| Formula | Symmetry | Method | r²SCAN bandgap including SOC [eV] |
|---|---|---|---|
| Cs4Ba2Ag2Br5Cl5 | Immm | ML-r²SCAN with spin–orbit coupling | 3.33 |
| C3H6K2N10O4 | P-1 | ML-r²SCAN with spin–orbit coupling | 3.04 |
| C21H13P3O2 | P-1 | ML-r²SCAN with spin–orbit coupling | 3.20 |
| Sr2Tl3As3F22 | P21 | ML-r²SCAN with spin–orbit coupling | 4.68 |
| Ba3(AsO4)2 | Cmce | ML-r²SCAN with spin–orbit coupling | 4.94 |
| K2RbP3H6O12 | I-42d | ML-r²SCAN with spin–orbit coupling | 6.22 |
| Ca2Zr2Nb3NO12 | I23 | ML-r²SCAN with spin–orbit coupling | 3.00 |
| Ta2InRhO8 | Imma | ML-r²SCAN with spin–orbit coupling | 1.42 |
| lithium tetraiodogallate | I-4 | ML-r²SCAN with spin–orbit coupling | 2.76 |
| Hg4SiO4 | C2/c | ML-r²SCAN with spin–orbit coupling | 1.63 |
| BaAlSnH | P3m1 | ML-r²SCAN with spin–orbit coupling | 0.80 |
| YSc7Ga7BiO24 | P1 | ML-r²SCAN with spin–orbit coupling | 3.51 |
| Cs3Ba2PaO6 | P-1 | ML-r²SCAN with spin–orbit coupling | 2.87 |
| HgTcO4Cl | C2/m | ML-r²SCAN with spin–orbit coupling | 2.42 |
| Be2CdHg4F14 | P2_1/m | ML-r²SCAN with spin–orbit coupling | 2.25 |
| LuAs3S6 | P2_1/m | ML-r²SCAN with spin–orbit coupling | 0.87 |